# Approximate values from a learned model for possibly hypothetical materials

NiFe8Sc6AsS12 in Cm, monoclinic by ML-DFT-r2SCAN → size of the spin polarisation at Fermi level 1 %
Sn2Al2EuLa3 in Amm2, orthorhombic by ML-DFT-r2SCAN → daylight through a 10 nm film 27 %
CdRb4Br6 in R-3c, rhombohedral by ML-r²SCAN+U+rVV10 → gap slope with pressure 67 meV/GPa
Ru5Ir15Ga9Cr27Sr8 in Cmcm, orthorhombic by ML-DFT-r2SCAN → interband ε2 (1 eV) 30
Ti3MoZr4 in P4/mmm, tetragonal by ML-DFT-r2SCAN → width of hyperbolic range 0.00 eV
GaInSe3 in Cc, monoclinic by ML-r²SCAN+rVV10 and r²SCAN → largest longitudinal g 56 mV m/N
Pb3Zr5P in P63/mcm, hexagonal by ML-DFT-r2SCAN → estimated band gap with spin-orbit coupling 0.0 eV
Fr6OS2 in P-3m1 by ML-r²SCAN + SOC → r2SCAN gap with the coupling 1.5 eV